Estimates, from a fitted model

ML-estimated second-order elastic constant C33 [GPa]:
ErAsO₄: 346
Ag₂CaSeS₃: 84
Mg₀.₉₉Mn₀.₀₁O₂H₂: 48.8
Se₀.₀₆S₀.₉₄: 42.6
MnSi₂: 349
Fe₀.₂₁Cr₁.₇₉O₃: 333
Zn0.98Cu0.02O2H2: 56
YGa4: 130